Estimated by a model fitted to DFT

ML-predicted HSE06 gives the W_Zn-Li_i pair in zinc-blende ZnS (space group F-43m) a complex binding energy with E_F at the valence band's top of -0.81 eV.
ML-predicted HSE06 gives an extra Na atom between lattice sites paired with Cl occupying one Si site at nearest-neighbour distance in diamond cubic Si (remark: shallow levels aren't counted) a transition level above valence band (+2/+1) of 0.5 eV.
ML-HSE06 gives a nearest-neighbor pair of a Li atom at an interstitial site and an extra, interstitial Cu atom in monoclinic Ga2O3 a neutral-state association energy of 0.93 eV.
surrogate HSE06 predicts that interstitial N immediately neighbouring P on the Ga sublattice in crystalline InGaZnO4, with Ga and Zn ordered in rows (remark: shallow levels aren't counted) has a +2/+1 level below the conduction band minimum of 1.87 eV.
ML-predicted HSE06 predicts that the nearest-neighbour configuration of the Co interstitial and F at an interstitial site in θ-Al2O3 (remark: shallow levels aren't counted) has a E(0/-1) − E_VBM of 6.01 eV.
surrogate HSE06 gives P on the O sublattice in the first coordination shell of a single Y atom replacing Sn in litharge-type SnO a binding energy with the Fermi level at mid-gap of 0.3 eV.
ML-HSE06 gives Zn on the C site paired with a C vacancy, q = -4 in 3C-SiC a migration energy of 4.84 eV.
surrogate HSE06 gives the C interstitial with charge -2 in GeO2 (space group P42/mnm) (rutile) a migration enthalpy of 1.95 eV.
ML-estimated HSE06 predicts that Cu at an interstitial site paired with the O_i defect at nearest-neighbour distance in monoclinic HfO2 (remark: shallow levels aren't counted) has a transition level above valence band (+3/+2) of 0.64 eV.
ML-predicted HSE06 predicts that a complex of arsenic on the nitrogen site and a boron atom occupying a nitrogen site in hexagonal BN has an equilibrium binding energy at the conduction band's bottom of 0.62 eV.
estimated HSE06 predicts that the Ga_Y substitutional defect paired with the Si_Y substitutional defect at nearest-neighbour distance in bixbyite Y2O3 has a reaction energy gain for Ga_Y(0) + Si_Y(+1) → Ga_Y–Si_Y(+1) of 0.67 eV.
ML-estimated HSE06 predicts that Fe substituting for Ti and substitutional Mg on the Ti site side by side in rutile TiO2 (space group P42/mnm) has a binding energy (positive if they attract) (Fe_Ti(+1) + Mg_Ti(-2) → Fe_Ti–Mg_Ti(-1)) of 0.23 eV.
ML-estimated HSE06 predicts that a complex of an interstitial F atom and substitutional Be on the Ge site at nearest-neighbour separation in alpha-Ge has a binding energy (positive if they attract) (Be_Ge(-2) + F_i(+1) → Be_Ge–F_i(-1)) of 1.25 eV.
ML-predicted HSE06 predicts that the first-neighbour pair formed by one Ga atom in place of a host N atom and Al on the Ga sublattice in wurtzite GaN (space group P63mc) has a defect-pair binding energy for Al_Ga(0) + Ga_N(+1) → Al_Ga–Ga_N(+1) of 0.03 eV.
ML-HSE06 predicts that Si substituting for Sb paired with interstitial Cr in cubic GaSb (remark: shallow levels aren't counted) has a transition level above valence band (+1/0) of 0.26 eV.
ML-predicted HSE06 gives zinc on the silicon site next to a H_i interstitial in α-quartz SiO2 (space group P3221) (remark: shallow levels aren't counted) a ε(-1/-3) − E_V of 7.5 eV.
surrogate HSE06 gives Na at an Al site beside K substituting for Al in rhombohedral LaAlO3 a fixed-charge binding energy for K_Al(0) + Na_Al(-2) → K_Al–Na_Al(-2) of 0.67 eV.
ML-estimated HSE06 gives one Mn atom in an interstitial position and As occupying one Ga site on neighbouring sites in zinc-blende GaAs (remark: shallow levels aren't counted) a thermodynamic charge transition level (+1/0) from the valence band of 0.96 eV.
ML-estimated HSE06 predicts that Na on Zr's site next to a vacancy of Hf in Hf0.5Zr0.5O2 in hafnia's polar orthorhombic form, with Hf and Zr in alternate (001) planes (remark: shallow levels aren't counted) has a transition level above valence band (0/-1) of 0.98 eV.
ML-HSE06 gives Ga on Sr's site next to Lu on Sr's site in antiferrodistortive SrTiO3 (remark: shallow levels aren't counted) a thermodynamic +2/0 level above the valence band of 3.17 eV.
estimated HSE06 predicts that the Mn_i defect and O at a site normally held by N side by side in wurtzite AlN (remark: shallow levels aren't counted) has a position of the 0/-1 level above the VBM of 5.09 eV.
ML-HSE06 gives the Ga_Zn-K_i pair in wurtzite ZnO a neutral binding energy of -0.5 eV.
estimated HSE06 predicts that interstitial zinc diffusion in ZrO2 (space group P42/nmc) (tetragonal, charge 0) has a migration barrier of 1.33 eV.
ML-HSE06 gives a complex of As on the In site and a F atom at an interstitial site in bixbyite In2O3 a binding energy of the +1 complex of 1.03 eV.
ML-predicted HSE06 gives a H_i interstitial beside Zn on the Si site in β-Si3N4 (remark: shallow levels aren't counted) a (-1/-3) level measured from the valence band maximum of 4.8 eV.
surrogate HSE06 gives the nearest-neighbour pair of the Si-on-Mo substitution and the Si-on-Mo substitution in 2H-MoS2 a complex binding energy for total charge 0 of 0.36 eV.
ML-predicted HSE06 predicts that Ag on Zn's site next to Y on Zn's site in zinc-blende ZnSe (space group F-43m) has a binding energy with the Fermi level at the conduction band's bottom of 0.41 eV.